Approximate values from a learned model.

* hcp Er (0001) on hexagonal BN (0001): ML-r2SCAN+rVV10 with HSE06 band edges (remark: this method failed a lab check; 4f levels left out) electron barrier 1.37 eV